A fitted model's guesses (not simulated directly).

formula	symmetry	method	remark	result
C16H15BrN2S2	R3m, #160	ML-HSE06	-	predicted E_g 3.7 eV
amorphous 60.9SiO2·24.2Al2O3·14.9TiO2	-	an ML model of a learned potential	-	dens. 2.5 g/cm3
a-Ge27Se47S26	-	ML-r2SCAN+rVV10	a learned potential made the glass	energy of formation ΔE_f -0.2 eV per atom
Li6Al2FeAg4H24Ir3	P-3m1, #164	ML-r2SCAN	-	G-modulus 25 GPa